{"formula": "Cs2MgAlMo4O16", "sg": "P-1", "xc": "ML-r²SCAN+U", "energy gain of the FM state over the most stable alternative spin configuration [meV per magnetic atom]": 0}
{"formula": "RbSi2AuCl4O16", "sg": "Pmn2_1, no. 31", "case": "T = 300 K", "xc": "ML-r2SCAN meta-GGA", "κ_L at 100 nm grain size [W m⁻¹ K⁻¹]": 1.3}
{"formula": "Ba2NiUO6", "sg": "Fm-3m, no. 225", "xc": "ML-r2SCAN meta-GGA", "volume magnetization μ_0M [T]": 0.01}
{"formula": "LiLa2RuO6", "sg": "P2_1/c, no. 14", "xc": "ML-r2SCAN meta-GGA", "slope of E_g versus pressure [meV/GPa]": -12}